| Compound | Symmetry | Functional | Ionization potential [eV] |
|---|---|---|---|
| tetragonal CuKS4W(102) slab | I-4, #82 | ML-r²SCAN | 5.27 |